Wherever a method is named below, the value is a machine-learned estimate of what it would give, not a calculation or measurement. Some random noise has been added.

The ML-estimated DFT-HSE06 data give the binding energy (positive if they attract) (between neutral defects) for the complex formed by an Au interstitial and a substitutional Ni impurity at the Ge site in zinc-blende SiGe (ordered alloy structure) as about 2.1 eV.
Based on ML-estimated DFT-HSE06, the association energy (neutral pair from neutral constituents, positive means attraction) for the arsenic-arsenic pair (As_{Si}–As_{Si}) in zinc-blende SiGe (ordered alloy structure) is estimated at about 0.3 eV.
The ML-estimated DFT-HSE06 value of the full dissociation energy (cost of separating the cluster into a vacancy and individual dopants, all neutral) for a vacancy with one As and two Ga on neighbouring lattice sites in diamond cubic Si is 4.6 eV.
Evaluating the incremental interstitial binding energy for the dopant-decorated vacancy As4V in germanium with the Pd interstitial attached (remark: all defects neutral) with ML-estimated DFT-HSE06 gives 2.0 eV.
At the ML-estimated DFT-HSE06 level, the complex binding energy (isolated defects minus complex) for neutral pair from neutral constituents for Au(Si)-La(Si) in Si (elemental silicon) is about 1.6 eV.
Result for the vacancy-centred Te3NV cluster in Si, ML-estimated DFT-HSE06 level, total binding energy (energy released on assembling the neutral cluster from isolated neutral defects): 11.05 eV.
Using ML-estimated DFT-HSE06, we find that the binding energy (neutral defects, energy cost of separating the pair) for interstitial Cr next to interstitial Nb in diamond cubic Si (Fd-3m) is about 0.8 eV.
The ML-estimated DFT-HSE06 functional places the overall cluster binding energy (all species neutral, positive when more stable than the fully separated parts) for a vacancy whose nearest neighbours include one Sb and two Te in diamond cubic Si (Fd-3m) at about 7.2 eV.
[ML-estimated DFT-HSE06] The binding energy (positive if they attract) (between neutral defects) for a defect pair of Sb replacing Ge and H replacing Si in zinc-blende Si₀.₅Ge₀.₅ (atomically ordered alloy) is 1.9 eV.
Modelling one C atom in an interstitial position added to a monovacancy with four Be substituted in its first shell in diamond cubic Si (Fd-3m) with ML-estimated DFT-HSE06, one finds that the interstitial binding energy (relative to the existing neutral cluster and a distant neutral interstitial, positive if bound) is about 2.2 eV.
